Surrogate-model predictions

[ML-estimated r2SCAN] Cu2O (space group Pn-3m), interstitially diffusing C, q = +2, cuprite: migration barrier = 1.03 eV
[estimated HSE06] 2H-WS2, Li on W's site next to Ta on W's site (remark: shallow levels aren't counted): depth of the -2/-3 level below the CBM = 0.26 eV
[ML-estimated HSE06] diamond, Au in place of one C atom paired with interstitial K: fixed-charge binding energy (q = +1) = 1.62 eV
[estimated HSE06] β-Ga2O3, K interstitial next to the P_Ga substitutional defect: pair binding energy for a Fermi level at mid-gap = -0.62 eV
[estimated r2SCAN] YF3 (space group Pnma), interstitial Cu diffusion, orthorhombic, charge +1: activation energy for migration = 1.07 eV
[ML-predicted HSE06] monoclinic HfO2, Si on O's site next to Y on Hf's site (remark: shallow levels aren't counted): thermodynamic charge transition level (-2/-3) from the valence band = 3.86 eV
[ML-predicted HSE06] A-La2O3, Y_La-N_i pair: charge-conserving binding energy for Y_La(0) + N_i(+1) → Y_La–N_i(+1) = 0.29 eV
[estimated HSE06] wurtzite GaN, complex of As on the N site and interstitial F: binding energy (positive if they attract) (As_N(0) + F_i(-1) → As_N–F_i(-1)) = 0.16 eV
[ML-HSE06] fluorite CeO2, nearest-neighbor pair of Hf in place of one Ce atom and a Be atom occupying a Ce site: pair binding energy at total charge -2 = 0.31 eV
[estimated HSE06] bixbyite Sc2O3, N on O's site next to Re on Sc's site: binding energy (positive if they attract) (N_O(0) + Re_Sc(+2) → N_O–Re_Sc(+2)) = 1.24 eV
[ML-HSE06] 4H-SiC, S_C-S_Si complex: fixed-charge binding energy for S_C(0) + S_Si(0) → S_C–S_Si(0) = 1.82 eV
[ML-estimated HSE06] In2O3 (space group Ia-3), Te atom at an interstitial site carrying total charge +6, bixbyite: migration barrier = 2.12 eV